Machine-learning estimates for possibly hypothetical materials.

Calculations on the lead(111)–Mo-terminated strontium molybdate(IV) (001) (cubic perovskite type) interface with ML-r2SCAN+rVV10 yield a spacing of 2.8 Å.
With ML-r2SCAN, we obtain for LaRh2Zn in Fm-3m a Debye temperature of 209 K.
With ML-r2SCAN, we obtain for Sn3MoV12 in Pmmm a resistivity times mean free path along worst axis of 26 ×10⁻¹⁶ Ω m².
With ML-r2SCAN+rVV10, we obtain for Zn4KAs3 in R-3m a wavelength (dip in reflectance) of 533 nm.
With ML-r2SCAN, we obtain for SnPt4Sc4 in I4/mmm a mean sound speed of 2.2 km/s.
With ML-r2SCAN+rVV10, we obtain for RbLiS in P4/nmm a widest phonon gap of 34 cm-1.
Calculations on Ga4Ag8Ca in I4/mmm with ML-r2SCAN yield an absorption of a small sphere in water (400 to 700 nm) of 17 μm²/μm³.
With ML-r2SCAN with spin–orbit coupling, we obtain for Cs3K3H5I in Pc a valence spin splitting of 0.1 meV.
With ML-r2SCAN, we obtain for spinel In5CuS8 a Debye temperature of the mean phonon frequency of 364 K.
Calculations on Zn4SrGe2 in Cmmm with ML-r2SCAN yield a density of 6.3 g/cm³.
With ML-r2SCAN, we obtain for WNiRh in Cmcm an interband ε2 (0.75 eV) of 48.
With ML-r2SCAN, we obtain for Pd5Zn5Sc12Mg2 in Immm a colour CIELAB (L*) of 75.